Machine-learning estimates, not calculations

Formula; Theory; Remark; Work of separation (WoS) [J m⁻²]
P21/c LaTaO4 (001)/I-42d CuInS2 (110) interface; ML-predicted r2SCAN+rVV10; -; 0.9
Pbcn FeAl3Si2(001) on P4/nmm SmSF(001); ML-predicted r2SCAN+rVV10; this method failed a lab check: work of separation; 1.43